ML estimates for materials that may not exist (not simulated directly).

[ML-DFT-r2SCAN] Al₂TeO₅ (space group P4₂/mnm), (0 0 1) surface plane: ionization potential = 5.59 eV
[ML-DFT-r2SCAN] KNa₂POS₃ (space group Cm), (1 1 0) surface plane: ionization potential = 4.87 eV
[ML-r2SCAN+rVV10] KMg4As2P (space group R-3m), (10-14) surface: ionization potential = 3.83 eV
[ML-r2SCAN+rVV10] SrSe₃ (space group P-42₁m), (1 0 1) surface plane: ionization potential = 5.00 eV